A fitted model's guesses for real and hypothetical materials

ML-r²SCAN run on Hf₅P₆Ru₂₀N₉ in R-3m, #166 (remark: probably metallic, and in good metals electrons carry most of the heat) finished: amorphous limit of the lattice thermal conductivity = 1.44 W m-1 K-1
ML-r²SCAN run on LuSc₆S₈ in R-3, #148 finished: Debye-averaged speed of sound = 4.09 km/s
ML-r²SCAN run on GdAgSbO in P4/nmm finished: imaginary part of the interband dielectric function at 1 eV = 7.7
ML-r²SCAN run on TiCrAl2 in P4/mmm finished: C33 = 156 GPa
ML-r²SCAN run on Ca₃Ti₄Se₃O₁₈ in C222₁, #20 finished: amorphous limit of the lattice thermal conductivity = 1.32 W m-1 K-1
ML-HSE run on gurimite (barium orthovanadate), silicon at the vanadium position (remark: further charges may be stable) finished: acceptor level (0/-) below E_c = 4.09 eV
ML-r2SCAN+U run on DyGe2O5 in Pbam, (100) surface, from the bulk band edges (remark: 4f levels left out) finished: electron affinity χ = 3.03 eV
ML-r²SCAN run on LaSr₂Ga in I4/mmm, #139 finished: reflectance at the dip minimum = 47.4 %